formula; space group; case; functional; remark; result
ordered CdSn0.5Si0.5N2; I-4; vacant N site; ML-DD-RSH-CAM; further charges may be stable; transition level above valence band (+1/0) 2.10 eV
CaNbO3; R-3c; (20-25) slab; ML-DFT-r2SCAN; -; work function 2.78 eV
Pd(001) on top of TaN-ended Ta2N(10−11); -; -; ML-r2SCAN+rVV10; this method failed a lab check; work of separation 3.69 J/m²
CdPb2P2; R-3m; (0001) surface; ML-r2SCAN+rVV10; -; work function 3.74 eV
Ge4Pd6Sm; P-6m2; -; ML-DFT-r2SCAN; -; plasma frequency 3.49 eV
Ca4Be8V8O23; C2/m; -; ML-r2SCAN+U; -; shear modulus 101 GPa
amorphous HfZrAlOxNy (Hf:Zr:Al = 46:39:15, O:N = 70:30); -; -; ML-r2SCAN+rVV10; a learned potential made the glass; Young's modulus 155 GPa
Cr2Ge12Ir15Rh3Sr6; Fmmm; -; ML-DFT-HSE06; -; predicted band gap 0.00 eV